Values estimated by a neural network for real and hypothetical materials

crystal	functional	remark	mass density [g/cm^3]
amorphous Zr<sub>0.74</sub>Si<sub>0.18</sub>B<sub>0.08</sub> alloy	ML-r2SCAN meta-GGA	a learned potential made the glass	6.0
amorphous Nb31Ga3Te66	ML-r2SCAN+rVV10	a learned potential made the glass	5.7
amorphous Ba<sub>0.39</sub>Ni<sub>0.34</sub>Ta<sub>0.27</sub> alloy	ML-r2SCAN meta-GGA	a learned potential made the glass	6.9
amorphous Si44Zr34Al22 oxynitride with 32% N	ML-r2SCAN+rVV10	a learned potential made the glass	3.8